Estimates from a network trained on simulations for materials that may not exist (not calculations).

With ML-r2SCAN+U+rVV10, we obtain for Br9In2K3 [P-3m1] a hole effective mass of 1.71 m_e.